Rough figures, taken from calculations and perturbed at random

compound	symmetry	system	method	remark	result
Ni	-	W(Ni) diffusing via V(Ni), fcc	approximate r2SCAN	-	migration energy (in all three dimensions) 1.16 eV
Rh	Fm-3m	C_i, fcc	approximate r2SCAN	-	hopping barrier for long-range diffusion (in all three dimensions) 1.45 eV
α-Al2O3	-	Cl atom at an interstitial site carrying total charge -1	approximate HSE06	In r2SCAN a form with the displaced host atom further from the guest, or the host further rearranged, lies up to 0.2 eV below the lowest compact form; The r2SCAN search in 270 sites also met a path whose top is at only about 0.8 eV	diffusion barrier (in all three dimensions) 1.04 eV
TiN	Fm-3m	Co substituting Ti and migrating via a Ti vacancy, rock-salt	approximate r2SCAN	The lowest form has the vacancy as far from the guest as the definition allows, so they may repel, and be kept together only by the definition	migration barrier (in all three dimensions) 3.53 eV
HfO2	P21/c	La migration by the interstitial mechanism, monoclinic, charge +3	approximate r2SCAN	In r2SCAN a form with the displaced host atom further from the guest, or the host further rearranged, lies up to 0.1 eV below the lowest compact form	migration barrier (along [1 1 0]) 2.24 eV
InP	F-43m	interstitial W atoms carrying total charge +1, zinc-blende, unpaired electrons: 1	approximate r2SCAN	The search reached its limit of time before it had tried every likely hop, so a lower path is likelier than usual; If the spin changes on the way, to 3 unpaired electrons, the barrier in r2SCAN could be as low as 0.95 eV; If the spin changes on the way, to 3 unpaired electrons, the barrier in HSE06 could be as low as 0.78 eV	energy barrier for diffusion (excluding formation) (in all three dimensions) 1.62 eV
ZrO2	P21/c	migration of interstitial W, monoclinic, charge +2	approximate r2SCAN	-	kinetic barrier to long-range diffusion (along [1 0 1]) 2.86 eV
NiSi	Pnma	Cr(Ni) diffusing via V(Ni), orthorhombic	approximate r2SCAN	-	rate-limiting migration barrier (along [0 1 0]) 2.55 eV
BN	-	Mo in interstitial configuration in charge state +2, hexagonal, unpaired electrons: 2	approximate HSE06	-	migration barrier (within the (0 0 1) plane) 1.98 eV
Cu2O	Pn-3m	-1 state of diffusing P interstitials, cuprite	approximate r2SCAN	1 of the search's elastic bands or relaxations gave no result, which could hide a lower path; In r2SCAN the search met a form with two or more host atoms on other elements' sites, 1.6 eV under the path's top; The lowest form's or the saddle's largest moves, in the smaller cell and then in HSE06, add up to over 0.8 Å, so HSE06's value is less sure	kinetic barrier to long-range diffusion (in all three dimensions) 1.98 eV
zinc-blende CdTe	-	Cu(Cd) diffusing via V(Cd) in charge state -2, unpaired electrons: 1	approximate r2SCAN	-	migration barrier (in all three dimensions) 0.87 eV
YOF	R-3m	Au migration by the interstitial mechanism, rhombohedral, charge +1	approximate r2SCAN	-	kinetic barrier to long-range diffusion (within the (0 0 1) plane) 1.52 eV
BeO	P63mc	fluorine migration by the interstitial mechanism, wurtzite, charge +1	approximate HSE06	At the highest saddle the closed shell isn't the lowest electronic state	migration barrier (in all three dimensions) 2.6 eV
rutile SnO2	-	N_O–V_O pair carrying total charge +1	approximate r2SCAN	-	migration barrier (along [0 0 1]) 1.72 eV
TiSi2	-	Ge_Ti + V_Ti complex, C54	approximate r2SCAN	-	rate-limiting migration barrier (along [1 0 -1]) 3.16 eV
Ir	Fm-3m	vanadium migration by the vacancy mechanism, fcc, on Ir's site, paired with a vacancy of Ir	approximate r²SCAN	-	migration barrier in all three dimensions 1.91 eV